Estimates for ideal, clean interfaces

Task: estimate the surrogate r2SCAN+rVV10 result for cubic ZrRu (110) deposited on B2 HoMg (110).
Answer: work of separation (WoS) 3 J/m²

Task: estimate the surrogate r2SCAN+rVV10 result for hexagonal C (0001) deposited on orthorhombic Ti3B4 (001).
Answer: work of separation (WoS) 1.81 J/m²

Task: estimate the surrogate r2SCAN+rVV10 result for C40 TaGe2 (0001) deposited on tetragonal TiSb2 (110).
Answer: work of separation (WoS) 2.24 J/m²

Task: estimate the surrogate r2SCAN+rVV10 result for hexagonal NbSe2 (0001) deposited on trigonal Li2CeP2 (0001) (remark: this method failed a lab check: work of separation).
Answer: work of separation (WoS) 0.6 J/m²

Q: What does surrogate r2SCAN+rVV10 give for Pm-3n Nb3Sn(110) on Pm-3m RuAl(111)?
A: The work of separation (WoS) is 5.64 J/m².

Q: What does surrogate r2SCAN+rVV10 give for rhombohedral PtTe (0001) deposited on rock-salt ThP (100)?
A: The work of separation (WoS) is 1.09 J/m².

Task: estimate the surrogate r2SCAN+rVV10 result for hexagonal ScAl3C3 (0001) deposited on tetragonal AlInAs2 (112) [zincblende (110)].
Answer: work of separation (WoS) 1.9 J/m²

Task: estimate the surrogate r2SCAN+rVV10 result for antiperovskite Ti3AlN (111) deposited on hexagonal V2AlC (0001).
Answer: work of separation (WoS) 5.36 J/m²

Task: estimate the surrogate r2SCAN+rVV10 result for trigonal Ta2C (0001) deposited on fcc Pt (111).
Answer: work of separation (WoS) 6.3 J/m²

Q: What does surrogate r2SCAN+rVV10 give for Pmmn TaNi3(001) on R-3m Pt2Te3(0001)?
A: The work of separation (WoS) is 1.81 J/m².

Task: estimate the surrogate r2SCAN+rVV10 result for rhombohedral SmSI (0001) deposited on tetragonal SnO2 (100).
Answer: work of separation (WoS) 0.18 J/m²

Q: What does surrogate r2SCAN+rVV10 give for cubic TaC (100) deposited on β-Mo2N (101)?
A: The work of separation (WoS) is 3.53 J/m².

Q: What does surrogate r2SCAN+rVV10 give for Pm-3m FeRh(100) on Pnma Ir2Si(010)?
A: The work of separation (WoS) is 4.52 J/m².

Task: estimate the surrogate r2SCAN+rVV10 result for antifluorite Mg2Si (110) deposited on chalcopyrite ZnSnSb2 (110).
Answer: work of separation (WoS) 1.48 J/m²

Q: What does surrogate r2SCAN+rVV10 give for Pm-3n Mo3Si(100) on Fm-3m Ba2MgWO6(110) (remark: this method failed a lab check: work of separation)?
A: The work of separation (WoS) is 1.38 J/m².

Q: What does surrogate r2SCAN+rVV10 give for Fm-3m TbAs(100) on I-4 ZnIn2Te4(100) (remark: this method failed a lab check: work of separation)?
A: The work of separation (WoS) is 0.32 J/m².

Q: What does surrogate r2SCAN+rVV10 give for I4/m Ti5Te4(100) on P63/mmc WSe2(0001) (remark: this method failed a lab check: work of separation)?
A: The work of separation (WoS) is 0.18 J/m².

Q: What does surrogate r2SCAN+rVV10 give for the N-ended Ti3AlN (111) (antiperovskite structure)/K (110) interface (remark: this method has passed no lab check, and failed one on pairs that react)?
A: The interfacial cleavage energy is 1.08 J/m².

Q: What does surrogate r2SCAN+rVV10 give for cubic ZrRh3 (111) deposited on hexagonal Na3P (10-10) (remark: this method failed a lab check: work of separation)?
A: The work of separation (WoS) is 1.44 J/m².

Task: estimate the surrogate r2SCAN+rVV10 result for the TiSi-ended Ti5Si3 (0001) (Mn5Si3 structure)/Cu3Au (111) interface (remark: this method has passed no lab check, and failed one on pairs that react).
Answer: interfacial cleavage energy 2.84 J/m²

Q: What does surrogate r2SCAN+rVV10 give for hexagonal BaAg5 (11-21) deposited on hcp Lu (10-10)?
A: The work of separation (WoS) is 2.18 J/m².

Q: What does surrogate r2SCAN+rVV10 give for P6/mmm NdGa2(0001) on I4/mcm TiSb2(112)?
A: The work of separation (WoS) is 2.32 J/m².

Task: estimate the surrogate r2SCAN+rVV10 result for defect chalcopyrite ZnIn2Se4 (001) deposited on hexagonal MoS2 (0001).
Answer: work of separation (WoS) 0.27 J/m²

Q: What does surrogate r2SCAN+rVV10 give for cubic ThN (100) deposited on hexagonal Mo2GaC (0001)?
A: The work of separation (WoS) is 2.99 J/m².